{"formula": "Hf4WO11", "sg": "P21/m, #11", "xc": "ML-r2SCAN+rVV10", "estimated energy band gap [eV]": 3.03}